Estimated by a model fitted to DFT

ML-predicted r2SCAN+rVV10 gives the TiRu(100) (Pm-3m)/ZrH2(112) (I4/mmm) interface a separation work of 3.3 J/m². ML-predicted r2SCAN+rVV10 gives the Ta(111) (Im-3m)/Sn(110) (I41/amd) interface a separation work of 3.4 J/m². ML-predicted r2SCAN+rVV10 predicts that the YH2(110) (Fm-3m)/Bi2Te3(0001) (R-3m) interface (remark: this method failed a lab check: work of separation) has a separation work of 1.1 J/m². ML-predicted r2SCAN+rVV10 predicts that the TbMg(110) (Pm-3m)/Ti2GaN(0001) (P63/mmc) interface has a separation work of 2.9 J/m². ML-predicted r2SCAN+rVV10 predicts that the LaH2(111) (Fm-3m)/Mo2C(101) (Pbcn) interface has a separation work of 2.6 J/m². ML-predicted r2SCAN+rVV10 predicts that the ScGe(001) (Cmcm)/RbBr(100) (Fm-3m) interface (remark: this method failed a lab check: work of separation) has a separation work of 0.5 J/m². ML-predicted r2SCAN+rVV10 gives CuAu(101) on Mg-ended KMgF3(001) (cubic perovskite structure) (remark: this method failed a lab check: a work of adhesion's change between two substrates) an ideal work of separation (W_sep) of 0.5 J/m². ML-predicted r2SCAN+rVV10 predicts that C2 Ni5Ge3(100) on P4/mbm V3B2(100) has a separation work of 5.2 J/m². ML-predicted r2SCAN+rVV10 predicts that the TiTc(110) (Pm-3m)/RbLaS2(0001) (R-3m) interface (remark: this method failed a lab check: work of separation) has a separation work of 0.3 J/m². ML-predicted r2SCAN+rVV10 gives Pnma PtSi(100) on P63/mmc Er(10-10) a separation work of 3.8 J/m². ML-predicted r2SCAN+rVV10 predicts that the VSi2(11−21)/Na(110) interface (remark: this method has passed no lab check, and failed one on pairs that react) has an ideal work of separation (W_sep) of 1.1 J/m². ML-predicted r2SCAN+rVV10 predicts that the NbPd3(112) (I4/mmm)/As(0001) (R-3m) interface has a separation work of 1.7 J/m². ML-predicted r2SCAN+rVV10 predicts that the PbTe(110) (Fm-3m)/BeF2(10-11) (P3121) interface has a separation work of 0.6 J/m². ML-predicted r2SCAN+rVV10 predicts that the YCu5(11-21) (P6/mmm)/Nb4N5(100) (I4/m) interface has a separation work of 2.3 J/m². ML-predicted r2SCAN+rVV10 gives Pmn21 WTe2(001) on P4/mbm Nb3Si2(110) a separation work of 1.4 J/m². ML-predicted r2SCAN+rVV10 predicts that the K2SO4(100) (Pnma)/CaI2(0001) (P-3m1) interface has a separation work of 0.2 J/m². ML-predicted r2SCAN+rVV10 predicts that Pna21 ZnCl2(010) on I41/amd ZrSiO4(110) has a separation work of 0.7 J/m². ML-predicted r2SCAN+rVV10 predicts that the CaSnO3(001)/Ca(001) interface (remark: this method failed a lab check: a work of adhesion's change between two substrates) has an ideal work of separation (W_sep) of 3.1 J/m². ML-predicted r2SCAN+rVV10 predicts that the PtIn2(111) (Fm-3m)/YOF(0001) (R-3m) interface (remark: this method failed a lab check: work of separation) has a separation work of 0.4 J/m². ML-predicted r2SCAN+rVV10 predicts that the TiTe2(0001) (P-3m1)/Pb3O4(100) (Pbam) interface (remark: this method failed a lab check: work of separation) has a separation work of 0.3 J/m². ML-predicted r2SCAN+rVV10 predicts that P63/mmc Hf3Al3C5(0001) on P63/mmc BaNiO3(10-10) (remark: this method failed a lab check: work of separation) has a separation work of 2.9 J/m². ML-predicted r2SCAN+rVV10 predicts that the Ag2F(10-10) (P-3m1)/In(110) (I4/mmm) interface has a separation work of 1.5 J/m². ML-predicted r2SCAN+rVV10 gives P63/mmc Ta2GaC(0001) on Cmcm FeAl6(001) a separation work of 4.2 J/m². ML-predicted r2SCAN+rVV10 predicts that the LaRu2(100) (Fd-3m)/MgPd(100) (Pm-3m) interface has a separation work of 3.1 J/m². ML-predicted r2SCAN+rVV10 predicts that I41/amd Sn(101) on P2/c ScNbO4(110) (remark: this method failed a lab check: work of separation) has a separation work of 0.4 J/m². ML-predicted r2SCAN+rVV10 gives the NdMg2(110) (Fd-3m)/ScGe(001) (Cmcm) interface a separation work of 1.9 J/m². ML-predicted r2SCAN+rVV10 predicts that the CdAs2O6(10-12) (P-31m)/NaF(100) (Fm-3m) interface has a separation work of 0.6 J/m². ML-predicted r2SCAN+rVV10 gives the InPO4(011) (Cmcm)/TaON(100) (P21/c) interface a separation work of 1.4 J/m². ML-predicted r2SCAN+rVV10 gives the MoN(10-11) (P63mc)/Sr3As4(010) (Fdd2) interface (remark: this method failed a lab check: work of separation) a separation work of 1.8 J/m². ML-predicted r2SCAN+rVV10 gives the Cu3Ge(100) (Pmmn)/Zr5Te6(10-11) (P-3m1) interface a separation work of 1 J/m². ML-predicted r2SCAN+rVV10 predicts that P-4m2 Ga2AsP(001) [zincblende (100)] on I-42m Cu2CdGeSe4(001) has a separation work of 1.6 J/m². ML-predicted r2SCAN+rVV10 gives the In(110) (I4/mmm)/Ni3B(010) (Pnma) interface a separation work of 3.2 J/m².